Surrogate-model predictions for possibly hypothetical materials (not simulated directly)

Calculations on Sb₄Te₃Se₃ (space group Cm, #8) with ML-r2SCAN+rVV10 and r2SCAN yield a highest polar longitudinal optical phonon frequency of 189 cm^-1.